Estimates, from a fitted model

For each compound: ML-estimated band gap [electronvolts]; ML-estimated shear modulus [gigapascals]; ML-estimated Debye temperature [K]
cerium zirconate: 3.00 82 489
Ru2MnO6: 0.39 92 555
Cu2ZnSnS1.52Se2.48: 1.18 26.3 265
Rb2CsYF6: 9.51 13.8 223
Tl2SnAs1.9Sb0.1S6: 1.70 13.1 179
YbCuTeO: 1.37 26.6 203
Rb2ZrBr6: 3.41 7.2 136
Y2NiCa0.03Mn0.97O6 [P21/c, monoclinic]: 1.65 80 494
SnSe0.6Te1.4: 0.54 15.4 159
Ba2TmSbO6: 4.32 88 459
RbCdIO2: 3.49 12.2 167
Ag5P(S2Br)2: 2.55 9.9 153
Sb7HPb2O14: 2.83 16.5 209
SmBi2Br0.92Cl0.08O4: 2.32 35.1 270
RbLuMgS3: 3.76 23.5 251
Rb9MgCdGe2As7: 1.02 10.6 170
Rb2Sb2PtSe6: 1.25 11.2 155
Al0.05In0.95Sb: 0.31 22.4 207
Sr2Al6FeTe8Se4: 1.60 16.9 201
Ti0.3Zr0.7S2: 1.16 25.5 287
Na3TaS4: 3.08 11.0 215
RbLaTi2O6: 3.42 77 478
In0.59Ga0.41Sb: 0.34 25.8 225
Li2SeS3: 2.21 17.0 300